# Surrogate-model predictions for known or invented materials

hexagonal CGe (space group P6<sub>3</sub>mc, hexagonal), neutral vacancy on the C sublattice (V<sub>C</sub>), carbon chemical potential at its upper limit by ML-r2SCAN meta-GGA -> formation energy 3.1 eV
orthorhombic ordered Ba<sub>0.5</sub>Ca<sub>0.5</sub>Si (space group Pmc2<sub>1</sub>, orthorhombic), neutral vacancy on the Ca sublattice (V<sub>Ca</sub>), calcium chemical potential at its upper limit by ML-r2SCAN meta-GGA -> formation energy 1.9 eV
SrCu2O2 (space group I41/amd), neutral Cu vacancy, Cu-rich by ML-r2SCAN meta-GGA -> formation energy 1.0 eV
monoclinic B<sub>16</sub>MgN<sub>16</sub> (space group P2/m, monoclinic), neutral vacancy on the N sublattice (V<sub>N</sub>), nitrogen chemical potential at its upper limit by ML-r2SCAN meta-GGA -> formation energy 6.1 eV
orthorhombic Ba<sub>2</sub>Si (space group Pnma, orthorhombic), neutral vacancy on the Si sublattice (V<sub>Si</sub>), silicon chemical potential at its upper limit by ML-r2SCAN meta-GGA -> formation energy 1.7 eV
orthorhombic AlGaMgS<sub>4</sub> (space group Imma, orthorhombic), neutral vacancy on the S sublattice (V<sub>S</sub>), sulfur chemical potential at its upper limit by ML-r²SCAN+rVV10 -> formation energy 2.7 eV
hexagonal C<sub>2</sub>GaNb<sub>4</sub>P (space group P-6m2, hexagonal), neutral vacancy on the Nb sublattice (V<sub>Nb</sub>), niobium chemical potential at its upper limit by ML-r2SCAN meta-GGA -> formation energy 3.5 eV
Sr2Nb5O9 (space group P4/mmm), neutral Nb vacancy, Nb-rich by ML-r2SCAN meta-GGA -> formation energy 1.9 eV
orthorhombic CuK<sub>2</sub>PSe<sub>4</sub> (space group Fddd, orthorhombic), neutral vacancy on the Cu sublattice (V<sub>Cu</sub>), copper chemical potential at its upper limit by ML-r2SCAN meta-GGA -> formation energy 0.7 eV
tetragonal Ni<sub>2</sub>Si<sub>4</sub>Sr (space group I4/mmm, tetragonal), neutral vacancy on the Ni sublattice (V<sub>Ni</sub>), nickel chemical potential at its upper limit by ML-r2SCAN meta-GGA -> formation energy 1.9 eV
rhombohedral C<sub>3</sub>N<sub>6</sub>Sc<sub>2</sub> (space group R-3c, rhombohedral), neutral vacancy on the C sublattice (V<sub>C</sub>), carbon chemical potential at its upper limit by ML-r2SCAN meta-GGA -> formation energy 3.2 eV
rhombohedral C<sub>4</sub>Ti<sub>3</sub>V (space group R-3m, rhombohedral), neutral vacancy on the C sublattice (v<sub>C</sub>), carbon chemical potential at its upper limit by ML-r2SCAN meta-GGA -> formation energy 0.0 eV
monoclinic NiO<sub>4</sub>Pa (space group C2/m, monoclinic), neutral vacancy on the O sublattice (V<sub>O</sub>), oxygen chemical potential at its upper limit by ML-r2SCAN meta-GGA -> formation energy 1.4 eV
tetragonal Br<sub>2</sub>Xe (space group P4/m, tetragonal), neutral vacancy on the Br sublattice (V<sub>Br</sub>), bromine chemical potential at its upper limit by ML-r²SCAN+rVV10 -> formation energy 1.1 eV
monoclinic Ac<sub>2</sub>CoCuO<sub>6</sub> (space group C2/m, monoclinic), neutral vacancy on the Co sublattice (V<sub>Co</sub>), cobalt chemical potential at its upper limit by ML-r²SCAN+U+rVV10 -> formation energy 4.9 eV
monoclinic InS<sub>4</sub>Sc<sub>2</sub> (space group C2/m, monoclinic), neutral vacancy on the S sublattice (V<sub>S</sub>), sulfur chemical potential at its upper limit by ML-HSE06+D3 -> formation energy 2.8 eV